Calculated results with some random noise added

{"compound": "wurtzite GaN", "system": "nearest-neighbor pair of a Mn_Ga substitution and cadmium substituting for gallium", "method": "approximate HSE06", "association energy for Cd_Ga(0) + Mn_Ga(+1) → Cd_Ga–Mn_Ga(+1) [eV]": 0.75}